ML estimates for real and hypothetical materials (not calculations).

At the ML model of a learned potential level, amorphous Al73Sb23Ti4 oxide shows a specific mass of 3.59 g/cm³. According to ML-HSE, a S-for-Br substitution in CsNiCl3-type cesium cadmium bromide (remark: further charges may be stable) has a transition level ε(0/-) measured from the VBM of 1.66 eV. According to ML-HSE, BiCO3 (space group P2/c) has a high-frequency relative permittivity of 4.54. According to ML-r2SCAN+rVV10, ordered Mg0.5Zn0.5Te (space group Amm2) (remark: without LO-TO splitting) has a highest optical phonon frequency at Γ of 280 1/cm.